Machine-learning estimates for known or invented materials.

Within ML-r2SCAN meta-GGA, a dilute Co solute in Si in I41/amd is found to have a heat of solution from its element of 0.37 eV.

A dilute Ga solute in Sn in I41/amd was studied in ML-r2SCAN meta-GGA, where its heat of solution from its element equals 0.26 eV.

Within ML-r2SCAN meta-GGA, a dilute Cr solute in Cu in Fm-3m is found to have a heat of solution from its element of 0.62 eV.

Within ML-r2SCAN meta-GGA, a dilute Li solute in Ti in P6/mmm is found to have a heat of solution from its element of 0.78 eV.

Within ML-r2SCAN meta-GGA, a dilute Pd solute in Ta in Im-3m is found to have a heat of solution from its element of -0.74 eV.

A dilute Mn solute in face-centered cubic magnesium was studied in ML-r2SCAN meta-GGA, where its heat of solution from its element equals 0.38 eV.

A dilute S solute in phosphorus (P) in R-3m was studied in ML-r2SCAN+rVV10, where its heat of solution from its element equals 0.25 eV.

A dilute Mn solute in silver (Ag) in Fm-3m was studied in ML-r2SCAN meta-GGA, where its heat of solution from its element equals 0.21 eV.